Formula; Symmetry; Method; net magnetization [μ_B/atom]
CsCuPu₂S₄; Cmcm; ML-r²SCAN; 1.18
Ru3Pd12Mg; P4/mmm; ML-r²SCAN; 0.03
CrP₂Rh₅Ta₂; P4/mbm; ML-r²SCAN; 0.00
F₈LiNaY₂; Cmcm; ML-r²SCAN; 0.00
AsNbPb; Pnma; ML-r²SCAN; 0.00
Ac₈O₂₁Sr₅Zn₄; I4/m; ML-r²SCAN; 0.00
F₄LiTa; Cmmm; ML-r²SCAN+U; 0.00
Ce₂LiRbS₄; Cmcm; ML-r²SCAN+rVV10; 0.08
Hf₆N₁₁Ti₃Y₂; P6̄2m; ML-r²SCAN; 0.00
TlCr6O17; P-3m1; ML-r²SCAN; 0.00
Hf₉O₂₀Sn; C2/m; ML-r²SCAN; 0.00
CoLuO₃; Pnma; ML-r²SCAN; 0.00
Ca3P2; P42/nmc; ML-r²SCAN; 0.00
BaC₂; C2/m; ML-r²SCAN+rVV10; 0.00
AgFeO₄Pd; Imma; ML-r²SCAN+U; 0.00
AgBa₂F₈La; I4/mmm; ML-r²SCAN; 0.00